Machine-learning estimates, not calculations

HfO2 [Pca21], Si on Hf's site next to interstitial K
functional: surrogate DFT-HSE06
binding energy (positive if they attract) (between neutral defects): 1.74 eV

zincblende SiC, Fe–P complex (FeC–PSi)
functional: estimated DFT-HSE06
binding energy (positive if they attract) (Fermi level at the valence band's top): -0.7 eV

wurtzite ZnO [P63mc], Si on O's site next to interstitial Fe
functional: surrogate DFT-HSE06
remark: shallow levels aren't counted
transition level below conduction band (+3/+2): 2.12 eV

HfZrO4 [Pc], Cu on Zr's site next to Mg on Hf's site, an ordered alloy
functional: ML-estimated DFT-HSE06
binding energy (positive if they attract) (Fermi level at the conduction band's bottom): -0.61 eV

baddeleyite (ZrO2), Ba–In complex (BaZr–InZr)
functional: ML-predicted DFT-HSE06
remark: shallow levels aren't counted
transition level above valence band (-1/-3): 2.05 eV

alpha-Al2O3 [R-3c, no. 167], Ge–Sn complex (GeAl–SnAl)
functional: estimated DFT-HSE06
remark: shallow levels aren't counted
transition level above valence band (+2/0): 4.99 eV

wurtzite GaN [P63mc], As on Ga's site next to B on Ga's site
functional: surrogate DFT-HSE06
remark: shallow levels aren't counted
transition level below conduction band (+2/0): 0.83 eV

zircon-type HfSiO4, F–Re complex (FO–ReHf)
functional: estimated DFT-HSE06
remark: shallow levels aren't counted
transition level above valence band (+2/+1): 3.5 eV

InP, Li–vacancy complex (LiIn–VP)
functional: estimated DFT-HSE06
binding energy (positive if they attract) (between neutral defects): 2.43 eV